Predictions of a model fitted to DFT for known or invented materials.

ML-r2SCAN meta-GGA run on intermetallic Pd12PtIn3 (space group P4/mmm, tetragonal) finished: shear modulus μ = 45 GPa
ML-r2SCAN meta-GGA run on neptunium zirconium sulfide (Np2ZrS5) (space group Pnma, orthorhombic) finished: bulk modulus B0 = 80 GPa
ML-r2SCANh run on Cu4Sn2RuSr2O9 (space group I4/mmm) finished: total (electronic + ionic) dielectric constant = 15
ML-r2SCAN meta-GGA run on yttrium ruthenium arsenide (Y4Ru3As) (space group Pmmm, orthorhombic) finished: intraband plasma frequency = 4.5 eV
ML-r2SCAN+rVV10 run on bilayer ZrSeS (remark: this method failed a lab check) finished: work of separation = 0.28 J m-2
an ML model of the study of a defect (r2SCAN, against HSE06's band edges) run on Hf2ON2 (space group P1, triclinic), silver interstitial (Ag_{i}) (remark: further charges may be stable) finished: ΔEf of the defect at midgap under optimal growth conditions for its formation = 4.2 eV
ML-HSE06 hybrid DFT run on calcium aluminum nitride (Ca3Al2N4) (space group C2/c, monoclinic), aluminum-site manganese (Mn_{Al}) (remark: further charges may be stable) finished: charge-state transition level (+/0) referenced to the VBM = 1.4 eV
ML-RPBE run on strontium scandium rhenium oxide (Sr2ScReO6) (space group Fm-3m, cubic), (110) facet finished: RPBE ΔE_ads(*H) = -0.5 eV
ML-r2SCAN meta-GGA run on titanium gallium carbide (Ti2GaC) (space group R3m, rhombohedral), neutral gallium vacancy (V_{Ga}), Ga-rich limit finished: defect formation enthalpy ΔHf = 2.7 eV
ML-r2SCAN meta-GGA run on sodium magnesium gallium arsenide (NaMgGaAs2) (space group P3, trigonal), temperature: 300 finished: r2SCAN-BTE orientationally averaged lattice thermal conductivity at 300 K in the isotopically pure limit = 2.0 W/(m K)
ML-r2SCAN+rVV10 with HSE06 band edges run on ML GeS in contact with Sb(01-12) (remark: this method failed a lab check) finished: n-type SBH = 1.1 eV
ML-r2SCAN with HSE06 band edges run on titanium lead oxide (TiPbO4) (space group Cmmm, orthorhombic), arsenic interstitial (As_{i}), under the most favorable growth conditions for the defect (remark: further charges may be stable) finished: formation energy (EF = Eg/2) = -0.1 eV